Surrogate-model predictions

compound & theory & remark & ideal work of separation [J m⁻²] \\
\hline
Pd(001) on Y-ended YB2(0001) (aluminium diboride structure) & ML-r2SCAN+rVV10 & this method has passed no lab check, and failed one on pairs that react & 4.55 \\
P-62m TaN(10-11) on C2/m CoGe(110) & ML-r2SCAN+rVV10 & - & 3.22 \\
Rh(111)/TeO2(101) & ML-r2SCAN+rVV10 & this method failed a lab check: a work of adhesion's change between two substrates & 1.17 \\
tetragonal Pt3Ge(101) on a hexagonal MoSe2(0001) substrate & ML-r2SCAN+rVV10 & this method failed a lab check: work of separation & 1.1 \\
orthorhombic Ti6Ge5(010) on an orthorhombic Nb2B3(010) substrate & ML-r2SCAN+rVV10 & - & 3.96 \\
P4132 Ta3Al2C(100) on P-3m1 PtTe2(0001) & ML-r2SCAN+rVV10 & - & 1.56 \\
cubic HgF2(100) on an orthorhombic SrBi2Ta2O9(100) substrate & ML-r2SCAN+rVV10 & - & 2.15 \\
cubic TbHg(110) on a cubic Bi4Si3O12(110) substrate & ML-r2SCAN+rVV10 & this method failed a lab check: work of separation & 2.58 \\
cubic LaRu2(110) on an orthorhombic perovskite BaTiO3(010) substrate & ML-r2SCAN+rVV10 & this method failed a lab check: work of separation & 1.91 \\
face-centered cubic Pt(110) on a tetragonal SrMoO4(001) substrate & ML-r2SCAN+rVV10 & this method failed a lab check: work of separation & 1.01 \\
cubic ScPt(110) on a monoclinic Te2O5(001) substrate & ML-r2SCAN+rVV10 & this method failed a lab check: work of separation & 2.47 \\
orthorhombic ScGe(111) on a tetragonal GeO2(110) substrate & ML-r2SCAN+rVV10 & this method failed a lab check: work of separation & 1.3 \\
body-centered cubic Ta(110) on a tetragonal CdSiAs2(110) substrate & ML-r2SCAN+rVV10 & this method failed a lab check: work of separation & 2.93 \\
tetragonal Pt2Si(100) on a tetragonal TaRu(110) substrate & ML-r2SCAN+rVV10 & - & 4.19 \\
cubic Laves phase MgCu2(100) on a trigonal Co2AlSi2(0001) substrate & ML-r2SCAN+rVV10 & - & 2.7 \\
CsCl-type HoRh(110) on a body-centered cubic Na(100) substrate & ML-r2SCAN+rVV10 & - & 0.96 \\